Estimated by a model fitted to DFT

Task: estimate the ML-estimated r²SCAN+rVV10 result for Fm-3m La(100) on R-3c LaAlO3(01-12) (remark: this method failed a lab check: work of separation).
Answer: work of interfacial separation 1.48 J/m2

Task: estimate the ML-estimated r²SCAN+rVV10 result for Pnma Ca3SiO(110) on R-3m Ba2NF(01-12).
Answer: work of interfacial separation 1.27 J/m2

Task: estimate the ML-estimated r²SCAN+rVV10 result for Mo2B(001) grown on rhombohedral BaTiO3(11-20) (remark: this method failed a lab check: work of separation).
Answer: work of interfacial separation 1.87 J/m2

Q: What does ML-estimated r²SCAN+rVV10 give for Ni3Sn4(100) grown on NiSb(10-10)?
A: The work of interfacial separation is 2.48 J/m2.

Q: What does ML-estimated r²SCAN+rVV10 give for TiAlN2(110) [rock salt (100)] grown on NbSe2(0001)?
A: The work of interfacial separation is 1.55 J/m2.

Q: What does ML-estimated r²SCAN+rVV10 give for Po(100) grown on Mg(0001)?
A: The work of interfacial separation is 0.9 J/m2.

Q: What does ML-estimated r²SCAN+rVV10 give for SrAg5(0001) grown on GaSe(0001) (P6_3/mmc) (remark: this method failed a lab check: work of separation)?
A: The work of interfacial separation is 0.58 J/m2.

Task: estimate the ML-estimated r²SCAN+rVV10 result for I4/mcm Zr2Ni(211) on P6/mmm NbAu2(10-10).
Answer: work of interfacial separation 4.43 J/m2

Task: estimate the ML-estimated r²SCAN+rVV10 result for LaRh(001) grown on Cu2GeTe3(121).
Answer: work of interfacial separation 2.25 J/m2

Task: estimate the ML-estimated r²SCAN+rVV10 result for RbCl(100) grown on TeO2(100).
Answer: work of interfacial separation 0.35 J/m2

Q: What does ML-estimated r²SCAN+rVV10 give for Al(111) grown on PrCuS2(001) (remark: this method failed a lab check: work of separation)?
A: The work of interfacial separation is 0.86 J/m2.

Task: estimate the ML-estimated r²SCAN+rVV10 result for HfSi(210) grown on SrCO3(101) (remark: this method failed a lab check: work of separation).
Answer: work of interfacial separation 0.95 J/m2

Task: estimate the ML-estimated r²SCAN+rVV10 result for Ni2In3(0001) grown on ZrSi(010).
Answer: work of interfacial separation 1.8 J/m2

Q: What does ML-estimated r²SCAN+rVV10 give for P63/mmc Al5C3N(0001) on R-3 CaSnO3(0001)?
A: The work of interfacial separation is 1.1 J/m2.

Task: estimate the ML-estimated r²SCAN+rVV10 result for Rh(110) grown on ZrIr3(100).
Answer: work of interfacial separation 5.22 J/m2

Task: estimate the ML-estimated r²SCAN+rVV10 result for TaTe4(100) grown on MnF2(110) (remark: this method failed a lab check: work of separation).
Answer: work of interfacial separation 0.37 J/m2

Q: What does ML-estimated r²SCAN+rVV10 give for MgAu(110) grown on Ti3AlC(110)?
A: The work of interfacial separation is 2.93 J/m2.

Q: What does ML-estimated r²SCAN+rVV10 give for Co2MnSi(211) grown on Ca(100)?
A: The work of interfacial separation is 2.47 J/m2.

Q: What does ML-estimated r²SCAN+rVV10 give for Fm-3m Al(110) on Pnma ZrGe(110)?
A: The work of interfacial separation is 2.13 J/m2.

Q: What does ML-estimated r²SCAN+rVV10 give for WC(10-10) grown on TaBO4(110) (remark: this method failed a lab check: work of separation)?
A: The work of interfacial separation is 1.15 J/m2.

Q: What does ML-estimated r²SCAN+rVV10 give for ZrSiS(001) grown on MgNb2O6(110) (remark: this method failed a lab check: work of separation)?
A: The work of interfacial separation is 0.5 J/m2.

Task: estimate the ML-estimated r²SCAN+rVV10 result for TiSe(10-10) grown on InGaP2(112) [zincblende (110)] (remark: this method failed a lab check: work of separation).
Answer: work of interfacial separation 0.54 J/m2

Task: estimate the ML-estimated r²SCAN+rVV10 result for Fd-3m TiW(100) [bcc (100)] on P-6m2 NbN(10-10).
Answer: work of interfacial separation 3.73 J/m2

Task: estimate the ML-estimated r²SCAN+rVV10 result for the Ta-terminated Ta2N(10−11)–Rh(111) interface (remark: this method has passed no lab check, and failed one on pairs that react).
Answer: work of separation (WoS) 5.66 J/m2